Learned estimates of DFT results for materials that may not exist.

Calculations on Mg-Y-Si-O glass (cation ratio Mg:Y:Si = 48:43:9) with ML-r²SCAN (remark: a learned potential made the glass) yield a formation energy per atom of -3.24 eV/atom.